Approximate values from a learned model for real and hypothetical materials (not calculations).

Compound  Space group  System  Theory  Remark  Result
P42/nmc ZrO2(001) on Pm-3m RbHgF3(100)  -  -  ML-r2SCAN+rVV10 with HSE06 band edges  -  E_v(ZrO2) - E_v(RbHgF3) -0.39 eV
(B0.64La0.36)2O3 glass  -  -  ML-DFT (r2SCAN)  a learned potential made the glass  static dielectric constant ε_0 11.8
Ti5Sn3Si  P63/mcm  (10-12) surface  ML-RPBE  -  ΔE_N (RPBE) -2.09 eV
Mg14.5Ge13.4Sn10.3O61.8 glass  -  -  ML-r2SCAN+rVV10  a learned potential made the glass  formation energy per atom -2.12 eV per atom
AgCuNi2(110) surface  Fm-3m, #225  -  an ML model of the study of adsorption in HSE06 (starting from r2SCAN's structures)  -  E_ads(O) from HSE06 0.28 eV
NdPrTe2  P4/mmm, #123  -  ML-r2SCAN+rVV10  4f levels left out  predicted energy gap 0.00 eV
MgTe(10-10) [P63mc] deposited on AlInAs2(112) [P-4m2] [zincblende (110)]  -  -  ML-r2SCAN+rVV10  this method failed a lab check  separation work 0.51 J/m²
Cu2GeMnSe2Te2  Pmn21, #31  Al on the Ge site  ML-hybrid DFT (HSE06)  further charges may be stable  (0/-1) defect level above the top of the valence band 0.06 eV
Ta2ZnSn4  Fmmm  -  ML-DFT (r2SCAN)  -  shear elastic modulus 58 GPa
Ga3CrO6  Amm2  -  ML-r2SCAN+U and HSE06  -  ε_s 10.5
Br5ClFr2Ta  I4mm, #107  -  ML-hybrid DFT (HSE06)  -  predicted energy gap 1.37 eV
B14.5Si12.8Ta7.3O65.5 glass  -  -  ML-r2SCAN+rVV10  a learned potential made the glass  formation energy per atom -2.80 eV per atom
Ba2F2MnS2  P-4m2, #115  -  ML-DFT (r2SCAN)  -  incompressibility 55 GPa
germanium-antimony glass (13 at.% Ge and 87 at.% Sb)  -  -  ML-r2SCAN+D3  a learned potential made the glass  formation energy per atom -0.01 eV per atom
CuMg2O4Sc  P-3m1, #164  Sc/Cu site exchange, charge: 0  ML-DFT (r2SCAN)  -  energy required to interchange two atoms on nearby lattice sites 3.99 eV
Bi7Li3Se12  Cm, #8  -  ML-G0W0 with spin-orbit coupling  -  predicted energy gap 0.81 eV